Estimated by a model fitted to DFT

With surrogate HSE06, we obtain for a P_Ga substitution beside a Mg atom occupying a Zn site in InGaZnO4 (P2/m) (an ordered alloy) an energy released by the reaction Mg_Zn(0) + P_Ga(+2) → Mg_Zn–P_Ga(+2) of 0.06 eV.
Calculations on a pair made of Be-site Y and interstitial vanadium in wurtzite beryllium oxide with ML-HSE (remark: shallow levels aren't counted) yield a transition level above valence band (+3/+2) of 3.84 eV.
With ML-predicted HSE06, we obtain for C on Si's site next to Sb on Si's site in 4H-SiC (remark: shallow levels aren't counted) a transition level above valence band (+1/-1) of 3.12 eV.
Calculations on a complex of fluorine on the nitrogen site and interstitial cobalt in wurtzite GaN (P63mc) with surrogate HSE06 yield a binding energy (positive if they attract) (between neutral defects) of 0.84 eV.
With estimated HSE06, we obtain for the Ta_Zr-Cr_i complex in monoclinic ZrO2 (remark: shallow levels aren't counted) a transition level below conduction band (+4/+3) of 3.52 eV.
Calculations on Mo on Hf's site next to W on Hf's site in monoclinic HfO2 with ML-predicted HSE06 yield a binding energy for all-neutral constituents of 0.05 eV.
With ML-predicted HSE06, we obtain for the nearest-neighbour pair of substitutional Se on the O site and As at a site normally held by Si in α-quartz SiO2 a binding energy (positive if they attract) (As_Si(-1) + Se_O(0) → As_Si–Se_O(-1)) of 1.16 eV.
Calculations on the nearest-neighbour configuration of the Cl-on-Se substitution and K at an interstitial site in bulk 2H-WSe2 with ML-predicted HSE06 yield a fixed-charge binding energy for Cl_Se(+1) + K_i(+1) → Cl_Se–K_i(+2) of -0.31 eV.
With ML-predicted r2SCAN, we obtain for Au interstitial carrying total charge -1 in InP (F-43m) (zinc-blende) an activation energy for migration of 0.77 eV.
With estimated HSE06, we obtain for the As_O-Be_i pair in cassiterite (SnO2) a binding energy associated with As_O(0) + Be_i(+2) → As_O–Be_i(+2) of 0.38 eV.
With ML-estimated r2SCAN, we obtain for B(i)^+1 in orthorhombic Si2N2O a rate-limiting migration barrier of 1.39 eV.
Calculations on C in place of one Si atom next to Cd on the Si site in diamond cubic Si (Fd-3m) with surrogate HSE06 (remark: shallow levels aren't counted) yield a ε(0/-1) referenced to the valence band edge of 0.49 eV.
With surrogate HSE06, we obtain for Fe at an interstitial site with an extra Li atom between lattice sites as its nearest neighbour in theta-Al2O3 (C2/m) a binding energy of the -1 complex of 0.68 eV.
With estimated HSE06, we obtain for the B_La-Si_Al complex in rhombohedral LaAlO3 (R-3c) (remark: shallow levels aren't counted) a transition level above valence band (+3/+2) of 0.2 eV.
With ML-estimated HSE06, we obtain for Zn on the B sublattice with the O interstitial as its nearest neighbour in bulk hexagonal BN a complex binding energy for total charge -1 of 0.59 eV.
With ML-HSE06, we obtain for the nearest-neighbour configuration of C occupying one Si site and Ga on the Si sublattice in SiGe, ordered as zinc blende (the real alloy is random) a binding energy (positive if they attract) (between neutral defects) of 0.09 eV.